Zr<sub>3</sub>AlO<sub>7</sub> in Ama2 was studied in ML-r²SCAN+U, where its total (electronic + ionic) dielectric constant equals 24.3.

a stack with a mixed oxide of ytterbium (75%) and thallium (25%) between amorphous SiO<sub>2</sub> and amorphous HfO<sub>2</sub> was studied in ML-DFT-r2SCAN (remark: a learned potential made the glass; this method failed a lab check; the HfO2 is largely crystalline), where its ΔVt equals -0.493 V.

LaYPd<sub>4</sub>In<sub>2</sub> in P-6m2 was studied in ML-DFT-r2SCAN, where its unscreened plasma frequency equals 4.79 eV.

BiYIrO6 in Pm was studied in ML-DFT-HSE06, where its estimated energy band gap equals 1.02 eV.

Within ML-r²SCAN with HSE06 band edges, La<sub>Ca</sub> in Ca<sub>2</sub>ScAlO<sub>5</sub> in Ima2 (remark: further charges may be stable) is found to have an ε(0/-1) − E<sub>v</sub> of 5.01 eV.

Within ML-r²SCAN+rVV10, Mg<sub>2</sub>NF (001) on a CaS (100) substrate (remark: this method failed a lab check) is found to have a work of separation of 0.76 J/m².

Cs<sub>3</sub>KSnO<sub>4</sub> in P-1 was studied in ML-DFT-r2SCAN, where its average lattice thermal conductivity κ<sub>L</sub> at room temperature without isotope scattering (Boltzmann transport equation, r2SCAN) equals 0.61 W m⁻¹ K⁻¹.

Within ML-r²SCAN+rVV10 with HSE06 band edges, hexagonal Co (10-10) on top of NdOBr (001) (remark: this method failed a lab check; 4f levels left out) is found to have a Schottky barrier Φ<sub>n</sub> of 1.69 eV.

the AgBr (111)/CaCO<sub>3</sub> (0001) heterojunction was studied in ML-r²SCAN+rVV10 with HSE06 band edges, where its band offset VBM(film) − VBM(substrate) equals 1.44 eV.

Ge on P's site in BaP8 in P-1 was studied in ML-r²SCAN with HSE06 band edges (remark: further charges may be stable), where its ε(0/-1) − E<sub>v</sub> equals 0.36 eV.

crystalline Hf3MoN4 on amorphous ZrO2 was studied in ML-DFT-r2SCAN (remark: a learned potential made the glass; this method failed a lab check), where its effective workfunction Φ<sub>eff</sub> equals 3.52 eV.

Within ML-DFT-HSE06, S<sub>Cl</sub> in SrMgCl<sub>4</sub> in I4<sub>1</sub>/a (remark: further charges may be stable) is found to have an ε(0/-1) − E<sub>v</sub> of 2.68 eV.